Estimates, from a fitted model

Columns: ML-estimated heat conductivity [W/m·K]; ML-estimated temperature of fusion [K]; ML-estimated volume per atom [Å³/atom]; ML-estimated modulus of compression [GPa]
LiSe3YZn (Pbam, no. 55) 1.61, 1400, 23.0, 44
Ag2RbI3 0.164, 630, 37.7, 11
TiLi2SeO6 2.82, 1100, 10.41, 90
Tl2EuSiS4 (I-42m) 0.68, 1100, 25.7, 32
SrCe0.9Y0.1O2.975 3.13, 2200, 15.60, 110
MnP0.7Ba0.3Se3 1.41, 1200, 25.1, 34
BCuSiGaS6 1.77, 1100, 19.26, 53
Sc0.01Ga0.99N 86, 2400, 11.56, 200